# ML estimates for materials that may not exist (not calculations)

ML-r2SCAN and r2SCAN+rVV10 gives CsK$_3$BaCa$_3$I$_{12}$ in C2 an electronic permittivity of 3.13.
ML-r2SCAN predicts that Sr$_4$FeNb$_3$I$_{12}$ in Im$\bar{3}$m has a plasma frequency of 0.89 eV.
ML-r2SCAN+rVV10 predicts that the La$_2$Si$_2$O$_7$(001) (P2$_1$/c)/ZrCl$_2$(0001) (R3m) interface (remark: this method failed a lab check) has a work of separation of 0.30 J/m².
ML-r2SCAN gives a dilute Ru impurity in Sn (tin) in Fd$\bar{3}$m a heat of solution from its element of 2.07 eV.
ML-r2SCAN predicts that Sr$_2$La$_5$Y$_5$In$_4$ (010) in Pnnm has an adsorption energy of NH3 by r2SCAN of -1.05 eV.
ML-HSE06 on a learned potential's paths predicts that Cu vacancy hopping in Cu$_3$TaTeS$_3$ in R3m (ion charge: 1, path: the easiest) has a migration barrier of 0.97 eV.
ML-r2SCAN+rVV10 with HSE06 band edges gives Ag on In's site in InAs in F-43m (remark: further charges may be stable) a transition level above valence band (0/-1) of 0.10 eV.
an ML model of a learned potential predicts that amorphous silicon tantalum aluminum oxide (Si$_{0.66}$Ta$_{0.22}$Al$_{0.12}$O$_{2.05}$) has a density of 3.28 g/cm³.
ML-r2SCAN+rVV10 with HSE06 band edges gives I4/m Ti5Te4(110) on Fm-3m Rb2Te(111) (remark: this method failed a lab check) an electron barrier of 1.14 eV.
ML-r2SCAN gives Tm$_2$PdGe$_2$ (211) in P4/mbm a surface energy of 1.28 J/m².
ML-HSE06 + SOC predicts that InAs0.375P0.625/AlAs0.125Sb0.875 on InP(001) (remark: this method failed a lab check) has an electron barrier from the first layer into the second of 0.77 eV.
ML-r2SCAN predicts that NaMn$_4$N$_4$ (112) in I4/m has a work function of 3.85 eV.
ML-r2SCAN+rVV10 with HSE06 band edges predicts that Te(10$\bar{1}$0) (P3$_1$21) contacted by Pt$_2$Si(100) (I4/mmm) (remark: this method failed a lab check) has an electron barrier of 0.30 eV.
ML-r2SCAN+rVV10 gives amorphous tantalum hafnium oxide (Ta$_{0.69}$Hf$_{0.31}$O$_{2.345}$) (remark: a learned potential made the glass) a density of 8.10 g/cm³.
ML-r2SCAN gives Y$_3$Zn$_3$Cd$_4$Rh$_2$ in P6$_3$/mcm a plasma frequency of 3.22 eV.
ML-r2SCAN predicts that Pd$_6$BiAs$_2$ (11$\bar{2}$1) in P$\bar{6}$2m has a work function of 4.65 eV.
ML-r2SCAN with HSE06 band edges predicts that F on Te's site in Li8N2Te in I41md (remark: further charges may be stable) has a transition level above valence band (0/-1) of 2.38 eV.
ML-r2SCAN on a learned potential's paths gives O vacancy hopping in C$_{16}$H$_{30}$N$_4$O$_2$S$_2$ in P1 (ion charge: -2, path: the easiest) a migration barrier of 1.18 eV.
ML-r2SCAN predicts that SrAu$_5$Cd (105) in I$\bar{4}$m2 has a work function of 3.93 eV.
ML-r2SCAN+rVV10 with HSE06 band edges gives monolayer SnS2 on HfSiS (remark: this method failed a lab check) an electron barrier of 0.25 eV.
ML-r2SCAN gives ZnSc$_2$TiO$_6$ in R3 an electron effective mass of 6.4 electron masses.
ML-r2SCAN+rVV10 with HSE06 band edges predicts that N on Te's site in Nb2SiTe4 in P21/c (remark: further charges may be stable) has a transition level above valence band (0/-1) of 0.14 eV.
ML-r2SCAN gives a dilute Ga impurity in A15 niobium a heat of solution from its element of -0.97 eV.
ML-r2SCAN gives a-Si-K (17 at.% K, balance Si) (remark: a learned potential made the glass) a density of 2.96 g/cm³.